Crystal	Symmetry	Method	Estimated E_g [eV]
barium nickel silicide BaNiSi	Pmmm	ML-r2SCAN meta-GGA	0.00